Crystal, Space group, Functional, Valence-band hole effective mass [m0]
rhodium diantimonide, No. 14, ML-r2SCAN, 0.28
C4H9CdCl3N2S, No. 14, ML-r²SCAN+rVV10, 4
CuCd2O3, No. 71, ML-r²SCAN+U, 1.0
Y4C2SeO, No. 187, ML-r2SCAN, 0.5
Mn2Al2BiSbTe6, No. 38, ML-r²SCAN+rVV10, 0.8
Ca3Ce2PuSi9As18, No. 2, ML-r²SCAN+rVV10, 1.5
Cs5K2NaI8, No. 166, ML-r²SCAN+rVV10, 4
K4Sr2SiSnS8, No. 34, ML-r²SCAN+rVV10, 3.2
SrCu(SeO4)2, No. 2, ML-r2SCAN, 10
Sr5SiO4(AsO4)2, No. 19, ML-r2SCAN, 24
FeIn3O8, No. 2, ML-r²SCAN+U, 5
CsCr3Se5, C2/m, ML-r2SCAN, 1.6
CaMgIn4S8, No. 166, ML-r2SCAN, 1.9
Sc6Zn10HN13, Cc, ML-r2SCAN, 2.1
H2Se3OF6, I4/mmm, ML-r²SCAN+rVV10, 2.1
La2NiSe4, No. 198, ML-r²SCAN+rVV10, 1.3
WAs2O8, No. 12, ML-r²SCAN+rVV10, 5
BaSr3Be2Si3O12, No. 31, ML-r2SCAN, 9
CsNa2TlF6, No. 146, ML-r2SCAN, 23
clinopyroxene CaMnGe2O6, -, ML-r²SCAN+U, 9
Cs2Sn2As2P3, No. 69, ML-r²SCAN+rVV10, 0.9
HgHfCl6, R-3, ML-r²SCAN+rVV10, 2.5
Sc11CrW12O48, No. 10, ML-r²SCAN+U+rVV10, 6
KNaSc2Si2O8, No. 173, ML-r2SCAN, 4